Machine-learning estimates, not calculations

[ML-estimated r2SCAN+rVV10] R-3c Zr3O(0001) on Fm-3m Ag(110): work per unit area to separate the interface into two free surfaces = 2.86 J/m2
[ML-estimated r2SCAN+rVV10] interface between Ti(0001) and Na2O(111) (antifluorite structure) (remark: this method failed a lab check: a work of adhesion's change between two substrates): reversible work per unit area to separate the interface into two free surfaces = 1 J/m2
[ML-estimated r2SCAN+rVV10] cubic RhSi(110)/cubic ThN(110) stack: work per unit area to separate the interface into two free surfaces = 2.48 J/m2
[ML-estimated r2SCAN+rVV10] hexagonal Co(0001)/TiSi2(001) (Cmcm) stack: work per unit area to separate the interface into two free surfaces = 3.99 J/m2